Surrogate-model predictions.

Within ML-DFT-r2SCAN, Al2O7SiSr2 (P-421m) is found to have a shear modulus of 56 GPa.